Estimates, from a fitted model

For each compound: ML-estimated E_g [electron volts]; ML-estimated static dielectric constant; ML-estimated Debye temperature [K]
SnO0.3Se0.7 = 0.92 30.9 197
C6.86Cs0.14H4S3 = 2.75 4.10 223
Er0.85Gd0.15BiW2O9 = 3.37 24.9 320
Cs2Ti2SnS6 = 1.15 30.0 207
AgBiS1.6Se0.4 = 0.80 80 186
Y0.3Al1.7O3 = 7.48 12.0 819
RbMg0.06Ge0.94Cl3 [P21/m] = 3.76 8.3 158
K2In2Cl5.8F0.2 [I4/m] = 3.29 9.5 167
Cs2Cd3Te3.98S0.02 = 2.46 10.5 126
Ag4PbSe3 = 0.61 28.7 146
Eu0.42In0.58Br = 1.90 13.0 135
Li6PS5I0.9O0.1 = 3.52 7.3 302
Eu2Ga4Hg3TeSe10 = 1.84 13.7 175
Sn0.86Co0.14S2 = 1.71 13.6 250
Ca3Pr3Zn2Ag3Te11 = 1.17 16.6 189
Cs3BeBr4.99Cl0.01 = 6.23 5.7 121
CuTi1.17Sn0.83Se4 [Fd-3m] = 0.31 38.2 218
Ba3NdNb3O12 = 4.04 42.9 385
SiO1.4Se0.6 [P41212] = 5.24 4.84 349
LiBa2InS4 = 3.16 12.6 255
Sr5SiCl6O4 [C2/c] = 5.85 8.4 293
Na0.92Ag0.08NbSe2O7 [Cmc21] = 3.32 25.0 340
KSbAs2S7 = 2.14 14.1 191
Lu3AgRuS7 = 1.05 14.9 246